Formula & Space group & Method & Result \\
\hline
LaSeF & I4mm & ML-DFT-r2SCAN & shear modulus 40 GPa \\
Cu6GeWS8 & No. 216 & ML-DFT-r2SCAN & hole mass 1.2 m_e \\